Compound  Symmetry  Method  Remark  Excess of the smallest direct bandgap over the fundamental bandgap at the DD-r2SCANH level [eV]
F2 S3 Sn1 Sr2  Pnma, no. 62  ML-DD-r2SCANH with spin-orbit coupling  -  0.00
Bi12 Ge1 Ir1 O22 S12  P1̄, no. 2  ML-DD-r2SCANH with spin-orbit coupling  -  0.08
K₂AgGaP₂ (potassium silver gallium phosphide)  Ibam, no. 72  ML-DD-r2SCANH with spin-orbit coupling  -  0.02
Hg1 P4 Si2 Zn1  I4̄, no. 82  ML-DD-r2SCANH with spin-orbit coupling  -  0.02
Ge1 O4 Te1  P4̄m2, no. 115  ML-DD-r2SCANH with spin-orbit coupling  -  0.12
As1 Se1 Si1  P2₁, no. 4  ML-DD-r2SCANH with spin-orbit coupling  -  0.25
B2 Ge1 Nd2 O8  Pbcn, no. 60  ML-DD-r2SCANH with spin-orbit coupling  4f levels left out  0.05
La4 O9 Sb2  P3̄c1, no. 165  ML-DD-r2SCANH with spin-orbit coupling  -  0.08
Cu2 O4 Si1  Fd3̄m, no. 227  ML-DD-r2SCANH with spin-orbit coupling  -  0.03
Al2 B8 Ba4 F3 Na1 O18  P4₂nm, no. 102  ML-DD-r2SCANH with spin-orbit coupling  -  0.00
Br3 I3 Na2 Pb1 Sn1  R3, no. 146  ML-DD-r2SCANH with spin-orbit coupling  -  0.00
SnPtClF3  I-42m  ML-DD-r2SCANH with spin-orbit coupling  -  0.06
Lu2 O2 S1  P3̄m1, no. 164  ML-DD-r2SCANH  -  0.19
Be1 Mg1 N3 P1  Cc, no. 9  ML-DD-r2SCANH with spin-orbit coupling  -  0.33
ordered Mg₀.₇₅Zn₀.₂₅O₂  R3̄, no. 148  ML-DD-r2SCANH with spin-orbit coupling  -  0.06
As3 In1 O9  C2/c, no. 15  ML-DD-r2SCANH with spin-orbit coupling  -  0.02
As4 Ge2 Mg1 Zn1  Cmc2₁, no. 36  ML-DD-r2SCANH with spin-orbit coupling  -  0.00
NaCu₃NbO₆ (sodium copper niobium oxide)  R3̄c, no. 167  ML-DD-r2SCANH with spin-orbit coupling  -  0.03
TlCu₂LaS₄ (thallium copper lanthanum sulfide)  Ama2, no. 40  ML-DD-r2SCANH with spin-orbit coupling  -  0.02
Ge3 P4  P6₃/m, no. 176  ML-DD-r2SCANH with spin-orbit coupling  -  0.13
In1 Nb1 O14 Sn2 Ti4  P1̄, no. 2  ML-DD-r2SCANH with spin-orbit coupling  -  0.07
Sr2Lu2O5  I-42m  ML-DD-r2SCANH with spin-orbit coupling  -  0.01
Ca1 Cd3 Ge2 O8  Fmm2, no. 42  ML-DD-r2SCANH with spin-orbit coupling  -  0.11
Al1 Co1 Ga2 O6  R32, no. 155  ML-DD-r2SCANH with spin-orbit coupling  -  0.05
As1 Na1 O6 U1  P1̄, no. 2  ML-DD-r2SCANH with spin-orbit coupling  -  0.01
Ga1 Li1 S1 Se1  Pmm2, no. 25  ML-DD-r2SCANH with spin-orbit coupling  -  0.00
Rb₂BiPuTe₄ (rubidium bismuth plutonium telluride)  P2/m, no. 10  ML-DD-r2SCANH with spin-orbit coupling  -  0.12
Na₂Ga₃Sb₃ (sodium gallium antimonide)  Pnma, no. 62  ML-DD-r2SCANH with spin-orbit coupling  -  0.04
Ca₃Nb₂O₈ (calcium niobium oxide)  Cmce, no. 64  ML-DD-r2SCANH  -  0.04
Fe1 Se4 Te8 Zn11  P1, no. 1  ML-DD-r2SCANH with spin-orbit coupling  -  0.07
Sr3Cd2Si10O25  P-6m2  ML-DD-r2SCANH with spin-orbit coupling  -  0.08
Ca2 Ge1 Pb1 Te4  Pm, no. 6  ML-DD-r2SCANH with spin-orbit coupling  -  0.03